Y₃AsO₃ (C2/m) / ML-DFT (r2SCAN) / estimated bandgap 1.19 eV
Gd₂Hf₁₄Mo₂IrO₃₇ (Fm-3m) / ML-r2SCAN0 / estimated bandgap 3.31 eV
Sb₂SiS₅ (P2₁/c) / ML-r2SCAN+rVV10 / estimated bandgap 2.11 eV
LaInSn₃Se₅ (R3m) / ML-DFT (r2SCAN) / estimated bandgap 0.50 eV
GeSb₂S₉ (P1) / ML-r2SCAN+rVV10 / estimated bandgap 1.79 eV
Ca₂LaUO₆ (R-3m) / ML-DFT (r2SCAN) / estimated bandgap 1.61 eV
TiZnInGa (Pmmm) / ML-DFT (r2SCAN) / estimated bandgap 0.00 eV
Ca2La2Y5Ge2Te6 (R-3m) / ML-r2SCAN+rVV10 / estimated bandgap 0.00 eV
Cr₃Ge₂O₇Br₃ (R3m) / ML-r2SCAN+U+rVV10 / estimated bandgap 2.29 eV
Cs₂Ga₂As₃HBr₆ (P1) / ML-r2SCAN+rVV10 / estimated bandgap 2.05 eV
Sr2Ti12Cu2Au3C6S7 (P-6m2) / ML-DFT (r2SCAN) / estimated bandgap 0.00 eV
Hf8NiAg2Sn4 (R3m) / ML-DFT (r2SCAN) / estimated bandgap 0.00 eV